Task: estimate the ML-r²SCAN+rVV10 result for SnInTlBr$_6$ in P312, trigonal (remark: without LO-TO splitting).
Answer: top zone-centre optical mode 190 cm^-1

Q: What does ML-r²SCAN+rVV10 give for K4Ta2S11 in P-1 (remark: without LO-TO splitting)?
A: The top zone-centre optical mode is 518 cm^-1.

Q: What does ML-r²SCAN+rVV10 give for AgCd2GaSe2S2 in Cm (remark: without LO-TO splitting)?
A: The top zone-centre optical mode is 338 cm^-1.

Task: estimate the ML-DFT-r2SCAN result for TlZnF3 in R3c (remark: without LO-TO splitting).
Answer: top zone-centre optical mode 451 cm^-1

Task: estimate the ML-r²SCAN+U result for Sr3Mn2IrO9 in P-3m1 (remark: without LO-TO splitting).
Answer: top zone-centre optical mode 737 cm^-1

Q: What does ML-r²SCAN+rVV10 give for BiAsS$_3$ in Pnma, orthorhombic (remark: without LO-TO splitting)?
A: The top zone-centre optical mode is 341 cm^-1.

Q: What does ML-r²SCAN+U give for ZnHf$_3$Ca$_6$P$_2$O$_{18}$ in C2/c, monoclinic (remark: without LO-TO splitting)?
A: The top zone-centre optical mode is 988 cm^-1.

Q: What does ML-DFT-r2SCAN give for Mg2PbSnP4 in I-4 (remark: without LO-TO splitting)?
A: The top zone-centre optical mode is 362 cm^-1.